At the ML-DFT (r2SCAN) level, a (10-13)-oriented surface of Al2 Pt3 Si1 (P-3m1) shows a work function of 4.74 eV.
At the ML-DFT (r2SCAN) level, a (411)-oriented surface of Re1 Si3 Ti4 (I4/mcm) shows a work function of 4.06 eV.